Surrogate-model predictions

Calculations on an Y atom occupying a Mo site paired with a vacancy on the Mo site in 2H-MoS2 (space group P63/mmc) with ML-HSE06 yield a binding energy of the -2 complex of 1.12 eV.

With ML-HSE06, we obtain for In on the Ge site paired with a N atom occupying an O site in argutite (GeO2) (remark: shallow levels aren't counted) a +2/-1 thermodynamic level (from VBM) of 0.97 eV.

Calculations on an interstitial Ni atom directly beside the Cl_C substitutional defect in 4H-SiC with ML-estimated HSE06 yield a binding energy (attraction positive) for Cl_C(+3) + Ni_i(0) → Cl_C–Ni_i(+3) of 0.24 eV.

With surrogate HSE06, we obtain for substitutional Ge on the Si site paired with Pt on the Si sublattice at nearest-neighbour distance in diamond cubic Si (space group Fd-3m) (remark: shallow levels aren't counted) a transition level for +1/0 relative to the VBM of 0.34 eV.

With ML-HSE06, we obtain for Re in interstitial configuration carrying total charge +2 in SrTiO3 (tetragonal) an activation energy for migration of 2.34 eV.

Calculations on Si replacing a Zn atom paired with Sn at a Zn site in zinc-blende ZnTe with ML-predicted HSE06 yield a binding energy (positive if they attract) (Si_Zn(+2) + Sn_Zn(0) → Si_Zn–Sn_Zn(+2)) of 0.29 eV.

Calculations on Au on interstitial sites in charge state -1 in fluorite CaF2 with estimated r2SCAN yield a migration barrier of 0.94 eV.

Calculations on the C_Ga-Mn_i complex in wurtzite GaN (space group P63mc) with estimated HSE06 yield a binding energy (positive if they attract) (between neutral defects) of 2.05 eV.

With surrogate hybrid DFT (HSE06), we obtain for lanthanum at the hafnium position neighboring an interstitial vanadium atom in o-hafnium oxide (space group Pca2$_{1}$) an association energy (energy released on pairing) for La$_{Hf}^{×}$ + vanadium$_{i}^{•••}$ ⇌ (La$_{Hf}$–vanadium$_{i}$)$^{•••}$ of 0.38 eV.

With ML-predicted HSE06, we obtain for the Be_Al-Ge_Al complex in θ-Al2O3 (space group C2/m) a binding energy (attraction positive) for Be_Al(-1) + Ge_Al(+1) → Be_Al–Ge_Al(0) of 0.61 eV.

Calculations on a complex of Al at a Ga site and Zn in place of one O atom in crystalline InGaZnO4, with Ga and Zn ordered in rows with ML-estimated HSE06 yield a E_B (neutral) of 0.04 eV.

With ML-r2SCAN, we obtain for Au on the Ag site paired with a Ag vacancy in Ag (space group Fm-3m) (fcc) a migration energy of 0.7 eV.

Calculations on the Cl_P-Li_i complex in zinc-blende GaP with surrogate HSE06 yield a fixed-charge binding energy for Cl_P(0) + Li_i(+1) + 2 e⁻ → Cl_P–Li_i(-1) of 0.35 eV.

With ML-estimated HSE06, we obtain for La on B's site next to P on N's site in cubic BN a binding energy (Fermi level at mid-gap) of -0.4 eV.

With ML-estimated HSE06, we obtain for Ba on La's site next to interstitial N in hexagonal La2O3 (space group P-3m1) (remark: shallow levels aren't counted) a 0/-2 charge-state transition energy above the VBM of 2.75 eV.

Calculations on the -3 state of the Ga_Al–V_Al complex in AlAs (zinc-blende) with surrogate r2SCAN yield a long-range migration barrier of 1.95 eV.

With ML-predicted r2SCAN, we obtain for Ga migration by the interstitial mechanism in LiTaO3 (space group R3c) (rhombohedral, charge +1) a kinetic barrier to long-range diffusion of 1.06 eV.

With estimated HSE06, we obtain for a single Cu interstitial next to one B atom in place of a host Si atom in Si2N2O (space group Cmc21) (remark: shallow levels aren't counted) a ε(+1/0) above the valence band maximum of 1.58 eV.

With surrogate HSE06, we obtain for the Al_Zr-V_O pair in HfZrO4 (space group Pc) (an ordered alloy) (remark: shallow levels aren't counted) a thermodynamic 0/-1 level above the valence band of 4.37 eV.

With ML-estimated HSE06, we obtain for a complex of a vacant Zr site and the V_Zr defect at nearest-neighbour separation in monoclinic ZrO2 (space group P21/c) a binding energy of the complex formed via v_Zr(-1) + v_Zr(-1) → v_Zr–v_Zr(-2) of 1.49 eV.

With ML-predicted HSE06, we obtain for the Ca_Sn-Ti_Sn pair in rutile SnO2 (remark: shallow levels aren't counted) a -1/-2 ionization level above the VBM of 1.52 eV.

Calculations on Ag replacing a Si atom next to a P atom occupying a Si site in beta-Si3N4 (space group P63/m) with surrogate HSE06 (remark: shallow levels aren't counted) yield a transition level above valence band (-2/-4) of 5.31 eV.

Calculations on interstitial H adjacent to As on the O sublattice in bixbyite Y2O3 with surrogate HSE06 (remark: shallow levels aren't counted) yield a location of ε(0/-2) above the valence band edge of 4.14 eV.

Calculations on diffusing Co interstitials [-1] in ZnSe (space group F-43m) (zinc-blende) with ML-predicted r2SCAN yield a migration barrier of 0.63 eV.